ML estimates for possibly hypothetical materials (not first-principles results):

With ML-r2SCAN+rVV10, we obtain for amorphous Y2O3/B2O3-doped SiO2 (7.1 mol% Y2O3 and 1.6 mol% B2O3) (remark: a learned potential made the glass) an elastic modulus (E) of 66 GPa.